Predictions of a model fitted to DFT for materials that may not exist (not calculations).

formula	symmetry	theory	static k value
C12H12N6O2	C2, #5	ML-r²SCAN and r²SCAN+rVV10	4.02